Surrogate-model predictions (not simulated directly):

Calculations on Pm-3m HoRh(110) on P63/mmc AgAlO2(11-20) with ML-r2SCAN+rVV10 with HSE06 band edges (remark: this method failed a lab check; 4f levels left out) yield an E_c − E_F at the interface of 0.6 eV.
With ML-r2SCAN+rVV10, we obtain for the (011) surface of NdMgLa2 [Pbcm] a workfunction of 3.0 eV.